# Predictions of a model fitted to DFT for possibly hypothetical materials

Within ML-r2SCAN, BaCaO6SrW (Cm) is found to have a high-frequency dielectric constant of 4.09.
a film of Pt(001) on Co-ended FeSi-type CoSi(111) was studied in ML-r2SCAN+rVV10 (remark: this method failed a lab check), where its work of separation equals 4.30 J/m².
Within ML-r2SCAN+rVV10, BaOSeZn (P6_3mc) is found to have an effective mass of a hole (m*_h) of 1.08 m0.
Within an ML model of a learned potential, a-As15Se29Si38Te18 is found to have a mass density of 3.68 g/cc.
Within ML-r2SCAN with HSE06 band edges, Li on Ag's site in Na3AgZr2Se6 (C2/m) (remark: further charges may be stable) is found to have a (+/0) charge transition level above the VBM of 0.09 eV.
amorphous In60Al29Sn11 oxide was studied in ML-r2SCAN+rVV10 (remark: a learned potential made the glass), where its modulus of elasticity equals 119 GPa.
Within ML-r2SCAN, a Ti4P3 contact to CdSe(000-1) is found to have a γ_int of 0.13 J/m².
A neutral N vacancy in lanthanum tantalum nitride (La3Ta2N6) (I4/mmm) (N-rich conditions) was studied in ML-r2SCAN, where its formation energy equals 3.33 eV.
Te-site F in gallium telluride (GaTe) (P6_3/mmc) was studied in ML-r2SCAN+rVV10 with HSE06 band edges (remark: further charges may be stable), where its (0/−) charge transition level above the VBM equals 0.20 eV.
The (02-21) surface plane of rhodium platinum sulfide (Rh6PtS8) (P-3m1) was studied in ML-r2SCAN+rVV10, where its γ_surf equals 1.14 J/m².
Within ML-r2SCAN, the (211) surface of Ga4Ge6Pt25 (I-42d) is found to have a DFT-r2SCAN CO adsorption energy of -1.93 eV.
BiInO3/BaSn0.25Ti0.75O3 on Ba0.5Sr0.5HfO3(001) was studied in an ML model of a dielectric-dependent hybrid+SOC (remark: this method failed a lab check), where its conduction band offset E_c(BaSn0.25Ti0.75O3) − E_c(BiInO3) equals -0.69 eV.
Within ML-r2SCAN+rVV10 with HSE06 band edges, I4/mmm Rb2HgO2(110) on Cmce BaSiN2(010) is found to have a valence band offset E_v(Rb2HgO2) − E_v(BaSiN2) of -2.19 eV.
Within ML-r2SCAN+U, strontium zinc chromium fluoride (Sr2ZnCrF10) (P-31m) (300 K) is found to have a lattice thermal conductivity κ_pure of isotopically pure material of 1.37 W/m·K.
Within ML-r2SCAN+U, BaCo2RuO5 (R-3m) is found to have an incompressibility of 128 GPa.
The (010) surface plane of cadmium lutetium oxide (Cd3Lu2O6) (Cmce) was studied in ML-r2SCAN, where its γ_surf equals 0.84 J/m².
Within ML-r2SCAN+rVV10 with HSE06 band edges, Pm-3m CsPbCl3(100) on P-3m1 Tm2O2S(0001), fit 2 (remark: 4f levels left out) is found to have a valence band offset E_v(CsPbCl3) − E_v(Tm2O2S) of 0.71 eV.
Within ML-r2SCAN, O8Ta2Te (C2/m) is found to have an incompressibility of 125 GPa.
Within ML-r2SCAN+U, magnesium manganese vanadium oxide (Mg3Mn3V4O16) (R32) (300 K) is found to have a lattice thermal conductivity κ_pure of isotopically pure material of 4.5 W/m·K.
a-Ga10Sb17Se45Te28 was studied in ML-r2SCAN+D3 (remark: a learned potential made the glass), where its E_form equals -0.17 eV/atom.
A Te self-interstitial in ordered Na0.75Li2.25Ta0.5Nb0.5Te4 (P222) (at the chemical potential limit most favorable to the defect) was studied in ML-r2SCAN+rVV10 with HSE06 band edges (remark: further charges may be stable), where its ΔH_f (E_F = E_VBM + E_g/2) equals 0.92 eV.
H20C11N18O10 (P-1) was studied in ML-r2SCAN (remark: without LO-TO splitting), where its highest optical phonon frequency at Γ equals 3535 1/cm.
Within ML-r2SCAN+rVV10 with HSE06 band edges, P4/mmm CoPt(100) on Pmc21 InGaN2(100) [wurtzite (11-20)] (remark: this method failed a lab check) is found to have an n-type Schottky barrier of 0.18 eV.
monolayer WSSe (S side down) on an Ir(100) electrode was studied in ML-r2SCAN+rVV10 with HSE06 band edges (remark: this method failed a lab check), where its n-type Schottky barrier equals 0.80 eV.
A W antisite on the N site in lanthanum tungsten nitride (LaWN3) (C2/c) (at the chemical potential limit most favorable to the defect) was studied in ML-r2SCAN with HSE06 band edges (remark: further charges may be stable), where its ΔH_f (E_F = E_VBM + E_g/2) equals 4.14 eV.
A neutral Au vacancy in Mg5Au6 intermetallic (Immm) (Au-rich conditions) was studied in ML-LDA, where its formation energy equals 0.85 eV.
Within ML-r2SCAN, Hf3Zr3Ta2Fe16 (R3m) is found to have an electron-phonon resistivity at 300 K of 37.4 μΩ-cm.
Ge2N3Na(110) surface (Pbcn) was studied in ML-r2SCAN, where its valence band maximum below the vacuum level equals 4.50 eV.
Within ML-r2SCAN, LaPd2In (Pnma) is found to have a predicted band gap E_g of 0.00 eV.
Within ML-r2SCAN with HSE06's shift, amorphous In19As2Te79 (remark: a learned potential made the glass; this method failed a lab check) is found to have a predicted band gap energy by the Tauc method of 0.71 eV.
I4/mcm BaTe2(101) on R3c BiFeO3(11-20) was studied in ML-r2SCAN+rVV10 (remark: this method failed a lab check), where its work of separation equals 1.14 J/m².
Within ML-r2SCAN with HSE06 band edges, LaSi2 on diamond(111) (remark: this method failed a lab check) is found to have an n-type Schottky barrier of 4.02 eV.